Values estimated by a neural network for materials that may not exist (not simulated directly).

When PbHf₇O₁₆ (P1) is calculated with ML-r²SCAN, the formation energy is -3.43 eV per atom.